Predictions of a model fitted to DFT for real and hypothetical materials

- Pm-3n Mo3Ga(100) on Fm-3m CaF2(110): ML-r2SCAN+rVV10 with HSE06 band edges (remark: this method failed a lab check) n-type barrier height 2.9 eV
- Ag(111) on an YCuS₂(101) substrate, coincidence cell 2: ML-r2SCAN+rVV10 with HSE06 band edges (remark: this method failed a lab check) n-type barrier height 0.9 eV
- PtGe(101) on a BaZrN₂(001) substrate: ML-r2SCAN+rVV10 with HSE06 band edges (remark: this method failed a lab check) n-type barrier height 0.6 eV
- Au(110) on a LuNbO₄(010) substrate: ML-r2SCAN+rVV10 with HSE06 band edges (remark: this method failed a lab check) n-type barrier height 1.1 eV
- Nb₃B₄(001) on a cubic HfO₂(111) substrate: ML-r2SCAN+rVV10 with HSE06 band edges (remark: this method failed a lab check) n-type barrier height 1.5 eV
- P63mc Ru7B3(10-10) on P63/m Si3N4(10-10): ML-r2SCAN+rVV10 with HSE06 band edges (remark: this method failed a lab check) n-type barrier height 3.8 eV
- Ta(110) on a CsGeI₃(11-20) substrate: ML-r2SCAN+rVV10 with HSE06 band edges (remark: this method failed a lab check) n-type barrier height 1.0 eV
- Hf(0001) on a NiWO₄(120) substrate: ML-r2SCAN+rVV10 with HSE06 band edges (remark: this method failed a lab check) n-type barrier height 0.5 eV
- YSe(100) on an Ag₂BaGeS₄(001) substrate: ML-r2SCAN+rVV10 with HSE06 band edges (remark: this method failed a lab check) n-type barrier height 0.1 eV
- Ir(111) on a LaCuO₂(01-12) substrate: ML-r2SCAN+rVV10 with HSE06 band edges (remark: this method failed a lab check) n-type barrier height 2.1 eV
- Cmcm HfSi2(010) on P63/m Si3N4(10-10): ML-r2SCAN+rVV10 with HSE06 band edges (remark: this method failed a lab check) n-type barrier height 3.3 eV
- Mg(10-10) on a K₂Te(110) substrate: ML-r2SCAN+rVV10 with HSE06 band edges (remark: this method failed a lab check) n-type barrier height 0.6 eV
- P21/m Ir4Si5(001) on P4bm Ba2TiSi2O8(100): ML-r2SCAN+rVV10 with HSE06 band edges (remark: this method failed a lab check) n-type barrier height 1.1 eV
- Fm-3m Au(111) on Pmn21 AgCd2GaS4(010), fit 3: ML-r2SCAN+rVV10 with HSE06 band edges (remark: this method failed a lab check) n-type barrier height 1.0 eV
- Pd(111) on a tetragonal HfO₂(100) substrate: ML-r2SCAN+rVV10 with HSE06 band edges (remark: this method failed a lab check) n-type barrier height 3.3 eV
- C2/m TaSb2(001) on P63/mmc LiO(0001): ML-r2SCAN+rVV10 with HSE06 band edges (remark: this method failed a lab check) n-type barrier height 2.8 eV
- YP(100) on a SiO₂(001) (P4₃2₁2) substrate: ML-r2SCAN+rVV10 with HSE06 band edges (remark: this method failed a lab check) n-type barrier height 3.4 eV
- TaP(101) on a rhombohedral Al₂O₃(01-12) substrate, coincidence cell 2: ML-r2SCAN+rVV10 with HSE06 band edges (remark: this method failed a lab check) n-type barrier height 3.8 eV
- LaGa₂(0001) on a PbSe(111) substrate: ML-r2SCAN+rVV10 with HSE06 band edges (remark: this method failed a lab check) n-type barrier height -0.6 eV
- P63/mmc Tc(0001) on C2/m GaTe(20-1): ML-r2SCAN+rVV10 with HSE06 band edges (remark: this method failed a lab check) n-type barrier height 0.7 eV
- I-4 Ni3P(110) on P3m1 CuScS2(11-20): ML-r2SCAN+rVV10 with HSE06 band edges (remark: this method failed a lab check) n-type barrier height 0.9 eV
- ZrN(100) on a CdZnTe₂(001) [zincblende (100)] substrate: ML-r2SCAN+rVV10 with HSE06 band edges (remark: this method failed a lab check) n-type barrier height 0.2 eV
- P-31c Ti6O(0001) on R3m InSe(0001): ML-r2SCAN+rVV10 with HSE06 band edges (remark: this method failed a lab check) n-type barrier height 0.6 eV
- Re(10-11) on a CaMg₂As₂(0001) substrate: ML-r2SCAN+rVV10 with HSE06 band edges (remark: this method failed a lab check) n-type barrier height 0.4 eV
- Ag(111) on a BaO₂(001) substrate: ML-r2SCAN+rVV10 with HSE06 band edges (remark: this method failed a lab check) n-type barrier height 2.1 eV
- ThTe(110) on a Ba₂ZrO₄(110) substrate: ML-r2SCAN+rVV10 with HSE06 band edges (remark: this method failed a lab check) n-type barrier height 0.3 eV
- Fm-3m Rh(100) on R-3m CuGaO2(01-12): ML-r2SCAN+rVV10 with HSE06 band edges (remark: this method failed a lab check) n-type barrier height 1.1 eV
- Cu₃Sn(100) on a Mg₃Sb₂(10-11) substrate, coincidence cell 2: ML-r2SCAN+rVV10 with HSE06 band edges (remark: this method failed a lab check) n-type barrier height 0.3 eV
- LiPd(10-10) on a Cu₂CdSiSe₄(010) substrate: ML-r2SCAN+rVV10 with HSE06 band edges (remark: this method failed a lab check) n-type barrier height 0.4 eV
- LuMg(110) on a Ba₂In₂O₅(100) substrate: ML-r2SCAN+rVV10 with HSE06 band edges (remark: this method failed a lab check) n-type barrier height -0.2 eV
- AuZn(110) on a BeAl₂O₄(100) substrate: ML-r2SCAN+rVV10 with HSE06 band edges (remark: this method failed a lab check) n-type barrier height 4.9 eV
- Pb(111) on an Ag₂O₃(010) substrate: ML-r2SCAN+rVV10 with HSE06 band edges (remark: this method failed a lab check) n-type barrier height 0.2 eV